{"compound": "MoS2(0001) (P63/mmc)/Sr2NBr(0001) (R-3m) heterostructure", "method": "ML-r2SCAN+rVV10 with HSE06 band edges", "valence band lineup (MoS2 measured from Sr2NBr) [eV]": 0.21}
{"compound": "amorphous Si0.75Mg0.17Ta0.08O1.87", "method": "ML-r2SCAN", "remark": "a learned potential made the glass", "E_form [eV atom⁻¹]": -2.91}
{"compound": "Fr4RbHg3F12", "space_group": "Im-3m, No. 229", "method": "ML-r2SCANh", "predicted VBM–CBM gap [eV]": 0.00}
{"compound": "NbCo2 on Ge(111)", "method": "ML-r2SCAN", "interfacial energy γ [J m-2]": 0.78}
{"compound": "GdSi on AlN(0001)", "method": "ML-r2SCAN", "interfacial energy γ [J m-2]": 1.73}
{"compound": "Si0.875Ge0.125/Ge on Si0.84Ge0.16(001)", "method": "ML-HSE06+SOC", "remark": "this method failed a lab check", "conduction band lineup (Ge measured from Si0.875Ge0.125) [eV]": 0.41}
{"compound": "AuAl2(111)/monolayer MoTe2", "method": "ML-r2SCAN+rVV10 with HSE06 band edges", "remark": "this method failed a lab check", "ΦBn [eV]": 0.54}
{"compound": "Sc2NiPt", "space_group": "Fm-3m, No. 225", "method": "ML-r2SCAN", "formation energy from the elements [eV atom⁻¹]": -0.90}